Estimates, from a fitted model

For each compound: ML-estimated band gap [eV]; ML-estimated ε_0; ML-estimated Debye temperature [K]; ML-estimated Young modulus [GPa]; ML-estimated formation enthalpy [eV per atom]
KPbCO$_{3}$F | 4.37 21.0 250 45.8 -1.89
Ca$_{2}$As | 0.70 16.4 320 76 -1.09
SiAg$_{8}$Ge$_{2}$S$_{10}$ | 2.10 9.3 210 40.5 -0.34
P2$_{1}$/c Na$_{5}$SnP$_{0.3}$As$_{2.7}$ | 0.93 13.9 250 37.8 -0.51
Ge2Sb2Te4.5Se0.5 | 0.55 108 190 50.0 -0.19
YCuSbO$_{4}$ | 1.92 11.8 380 122 -2.24
K$_{2}$CsBiH$_{2}$S$_{4}$ | 2.15 11.8 160 21.4 -0.81
Si$_{0.15}$Ga$_{12}$Ge$_{0.85}$O$_{20}$ | 4.94 11.9 540 195 -2.23
CaMg1.14Zn0.86N2 | 2.53 17.1 560 178 -0.82
FeGe$_{2}$Te$_{3}$ | 0.46 48.9 220 61 -0.17
CsNdCu$_{4}$W$_{2}$S$_{10}$ | 1.96 8.9 220 45.7 -0.89
Cd$_{0.88}$Hg$_{0.12}$Se | 1.24 11.1 180 43.2 -0.66
MgSb$_{2}$Pb$_{3}$O$_{9}$ | 3.30 47.2 330 134 -1.68
Zr$_{0.95}$Hf$_{0.05}$Se$_{2}$ | 1.10 39.9 220 57 -1.51
La0.9Gd0.1O2 | 4.23 17.4 390 141 -3.31
Zr$_{0.001}$Pb$_{0.999}$S | 0.39 203 190 75 -0.51
Zn0.9Mn0.1Se | 2.76 9.5 260 68 -0.85
BaCeTe$_{2}$O$_{6}$F | 3.09 14.9 290 79 -2.52
AgSb$_{4}$F$_{13}$ | 3.72 11.4 200 27.8 -2.21
ZnS$_{0.98}$Se$_{0.02}$ | 3.58 8.4 340 87 -1.05
Eu$_{2}$ZnGe$_{2}$Se$_{6}$O | 1.98 11.0 210 52 -1.31
Sr2CsReWO9 | 2.68 15.9 280 83 -2.49
RbGaSn$_{2}$O$_{6}$ | 3.73 10.9 430 158 -2.04
FeGeS | 0.42 31.4 450 190 -0.38
Ta11Sb2H3O34 | 3.84 38.2 400 175 -2.69
Na1.7K0.3SiAs2Se6 | 1.99 13.7 180 24.8 -0.59
Sr9Ca2Mn6Ru2O27 | 1.11 24.0 460 168 -2.55
I4/mcm BaTa$_{0.95}$Ir$_{0.05}$O$_{2}$N | 1.66 74 420 261 -2.57
Lu2Si1.99Ge0.01O7 | 7.16 8.0 480 197 -3.55
RbGe$_{5}$BW$_{3}$O$_{21}$ | 3.83 12.8 360 99 -2.09
Li$_{12}$HfS$_{4}$O$_{16}$ | 6.26 7.4 490 72 -2.25
H$_{2}$S$_{0.98}$Se$_{0.02}$O$_{4}$ | 7.03 4.89 280 20.3 -1.24